These calculated values have been blurred a little, so none is exact.

For reference, the approximate r2SCAN (VASP, unrelaxed) shift of the electron barrier for arsenic incorporated in the film on the Si site surrounded by 7 Ti and 2 Si atoms (site 23) in wide sample 7 of silicon contacted with amorphous Ti0.50Si0.50 is about 0.0 eV.
Next is C on N's site next to Si on B's site in BN (F-43m), where approximate r2SCAN meta-GGA puts the lowest energy found relative to the nearest pair (charge 0, 2.99 Å apart) at 0.11 eV.
The approximate LDA (VASP, on a learned potential's structure, mesh ang: 32) segregation energy per defect for the C-decorated Ru (10-11) grain boundary (interstitial sites 1 and 2 occupied) is -0.38 eV.
For diffusion of the Cl_{O}-Va_{O} complex in rock-salt magnesium oxide (+1 charge state) (remark: At the highest saddle the closed shell isn't the lowest electronic state), we find the approximate HSE06 hybrid DFT top of the highest hop in which the guest moves to be 4.8 eV.
The table lists the approximate r2SCAN meta-GGA shift of the band offsets (In0.5Al0.5As less InP) for Bi incorporated on As or P sites at the In0.5Al0.5As/InP(001) heterojunction interface (areal density 0.72 × 10¹⁴ cm⁻²) as about -0.01 eV.
If you need the segregation energy (from the interior of GaAs) for Sb incorporated on As or P sites at the In0.5Ga0.5P/GaAs(001) heterojunction interface (areal density 0.78 × 10¹⁴ cm⁻²), approximate r2SCAN meta-GGA gives about 0.04 eV.
Our approximate HSE06 hybrid DFT estimate of the binding energy (positive if they attract) (Fermi level at the host's own trapped hole's level) for the In–Ba complex (In_{Hf}–Ba_{Hf}) in monoclinic hafnium oxide (remark: the host may rearrange around Ba_Hf–In_Hf(0); the host may rearrange around Ba_Hf(+1); a lower state of Ba_Hf(+1) may be missing; the host may rearrange around In_Hf(+1)) is 0.3 eV.
Our approximate HSE06 hybrid DFT estimate of the binding energy (positive if they attract) (between neutral defects) for the vacancy–Ti complex (Va_{S}–Ti_{Mo}) in molybdenite (molybdenum disulfide) (P63/mmc) is 0.23 eV.
The approximate HSE06 with spin–orbit coupling data give the electron barrier from the first layer into the second for the AlGaP (Al content 68.75%)–GaAsP (P content 81.25%) heterointerface, coherently strained to (001)-oriented GaAs0.1875P0.8125 as 0.37 eV.
For the Si–Si complex (Si_{N}–Si_{N}) in β-silicon nitride (P63/m), approximate HSE06 hybrid DFT gives the metastable transition level below conduction band (-1/-2) as 1.1 eV.
